{"formula": "CoFeB amorphous alloy (atomic ratio Co:Fe:B = 60:31:9)", "xc": "ML-r²SCAN", "remark": "a learned potential made the glass", "density ρ [g cm⁻³]": 8.25}
{"formula": "a-Al–Ti–O–N (23.5 at.% Al, 15 at.% Ti, 54.1 at.% O and 7.4 at.% N)", "xc": "ML-r2SCAN+rVV10", "remark": "a learned potential made the glass", "density ρ [g cm⁻³]": 3.54}
{"formula": "amorphous Y84La16 oxynitride with 45% N", "xc": "ML-r2SCAN+rVV10", "remark": "a learned potential made the glass", "density ρ [g cm⁻³]": 5.19}
{"formula": "a-Si–Ge–Al–Sr–O (22 at.% Si, 5.9 at.% Ge, 4.5 at.% Al, 2.4 at.% Sr and 65.1 at.% O)", "xc": "ML-r2SCAN+rVV10", "remark": "a learned potential made the glass", "density ρ [g cm⁻³]": 2.75}
{"formula": "a-Nb–Si–W–Ti–O (21.9 at.% Nb, 2.9 at.% Si, 2.6 at.% W, 1.4 at.% Ti and 71.2 at.% O)", "xc": "ML-r2SCAN+rVV10", "remark": "a learned potential made the glass", "density ρ [g cm⁻³]": 4.01}
{"formula": "a-SiPSe (atomic ratio Si:P:Se = 6:41:53)", "xc": "ML-r2SCAN+rVV10", "remark": "a learned potential made the glass", "density ρ [g cm⁻³]": 3.49}
{"formula": "a-GeSbTeS (atomic ratio Ge:Sb:Te:S = 17:38:18:27)", "xc": "ML-r2SCAN+rVV10", "remark": "a learned potential made the glass", "density ρ [g cm⁻³]": 5.01}
{"formula": "a-Si–B–Ti–Ba–O (19.7 at.% Si, 10.8 at.% B, 3.2 at.% Ti, 2.2 at.% Ba and 64.2 at.% O)", "xc": "ML-r2SCAN+rVV10", "remark": "a learned potential made the glass", "density ρ [g cm⁻³]": 2.47}
{"formula": "NbSiSb amorphous alloy (atomic ratio Nb:Si:Sb = 77:7:16)", "xc": "ML-r2SCAN+rVV10", "remark": "a learned potential made the glass", "density ρ [g cm⁻³]": 7.90}
{"formula": "amorphous Al51Sr28Y21 oxide", "xc": "ML-r2SCAN+rVV10", "remark": "a learned potential made the glass", "density ρ [g cm⁻³]": 3.94}
{"formula": "WK amorphous alloy (atomic ratio W:K = 57:43)", "xc": "ML-r²SCAN", "remark": "a learned potential made the glass", "density ρ [g cm⁻³]": 7.45}
{"formula": "a-Te–Ge–Ta–O (23.2 at.% Te, 5.6 at.% Ge, 3.9 at.% Ta and 67.3 at.% O)", "xc": "ML-r2SCAN+rVV10", "remark": "a learned potential made the glass", "density ρ [g cm⁻³]": 5.64}
{"formula": "a-Si–Sc–Ti–O (18.4 at.% Si, 12 at.% Sc, 4.9 at.% Ti and 64.7 at.% O)", "xc": "ML-r2SCAN+rVV10", "remark": "a learned potential made the glass", "density ρ [g cm⁻³]": 2.95}
{"formula": "amorphous Fe86B10Ge4", "xc": "ML-r²SCAN", "remark": "a learned potential made the glass", "density ρ [g cm⁻³]": 7.52}
{"formula": "a-Ta–Zr–Mg–Hf–O (24 at.% Ta, 2.4 at.% Zr, 2.1 at.% Mg, 1.5 at.% Hf and 70 at.% O)", "xc": "ML-r2SCAN+rVV10", "remark": "a learned potential made the glass", "density ρ [g cm⁻³]": 7.39}
{"formula": "a-Si–Al–Y–O–N (18.9 at.% Si, 9.5 at.% Al, 9.5 at.% Y, 54.1 at.% O and 8.1 at.% N)", "xc": "ML-r2SCAN+rVV10", "remark": "a learned potential made the glass", "density ρ [g cm⁻³]": 3.41}